Estimated by a model fitted to DFT

[ML-estimated r²SCAN+rVV10] orthorhombic PtSi(100)/tetragonal NbIr(101) interface: work of separation = 3.73 J/m²